Please note that all values here are machine-learned estimates of the indicated method's results, not actual calculations or measurements. Some random noise has been added.

The ML-hybrid DFT (HSE06) prediction for the binding energy (positive if they attract) (between neutral defects) of a nearest-neighbor Te_Ge–H_Ge pair in α-Ge is about 2.3 eV.
Going by ML-hybrid DFT (HSE06), the interstitial binding energy (relative to the existing neutral cluster and a distant neutral interstitial, positive if bound) for an interstitial sulfur atom added to a single Sb2V defect in diamond cubic Si (Fd-3m) should be 3.2 eV.
When a vacancy with three Al on neighbouring lattice sites in diamond cubic Si (Fd-3m) is treated with ML-hybrid DFT (HSE06), the total binding energy (fully separated minus clustered, neutral charge states throughout) is 3.3 eV.
The ML-hybrid DFT (HSE06) number for the capture energy (drop in energy on adding one neutral interstitial to the neutral cluster) of elemental silicon containing the Zr_i defect attached to a cluster of two Sb substituted next to a vacancy is 1.7 eV.
ML-hybrid DFT (HSE06) predicts the E_b (neutral defects, positive = bound) for a pair made of a F substitutional on Si and a La substitutional on Si in zinc blende Si0.5Ge0.5 (alloy with ordered site occupancy) to be 3.0 eV.
According to ML-hybrid DFT (HSE06), the binding energy (positive if they attract) (between neutral defects) for the Coᵢ–Re_Ge pair in diamond-cubic germanium equals 1.4 eV.
Note on the zirconium–iron complex (Zr$_{\mathrm{Ge}}$–Fe$_{\mathrm{i}}$) in zinc-blende SiGe (ordered alloy): pair binding energy (positive = bound) for neutral defects with ML-hybrid DFT (HSE06) is about 1.95 eV.
Note on the complex formed by vanadium incorporated on the silicon sublattice and an iron interstitial in zinc-blende Si₀.₅Ge₀.₅ (F4̄3m, cubic, an ordered alloy): association energy for neutral pair from neutral constituents (positive if bound) with ML-hybrid DFT (HSE06) is about 1.3 eV.
For S on Si's site next to interstitial Zn in diamond cubic Si (Fd-3m), we find the ML-hybrid DFT (HSE06) binding energy (positive if they attract) (between neutral defects) to be 1.59 eV.
As for Pt_Si-Be_Si in diamond cubic Si (Fd-3m), the E_bind (positive = bound) for neutral defects with ML-hybrid DFT (HSE06) comes out at 0.9 eV.
Density functional theory with ML-hybrid DFT (HSE06) puts the overall cluster binding energy (all species neutral, positive when more stable than the fully separated parts) for a single P3GaV defect in Si-I at 6.3 eV.
For a substitutional silicon impurity neighboring the nitrogen interstitial (Si_Ge–N_i) in α-Ge, we find the ML-hybrid DFT (HSE06) complex binding energy for neutral pair from neutral constituents (isolated defects minus complex) to be 1.2 eV.
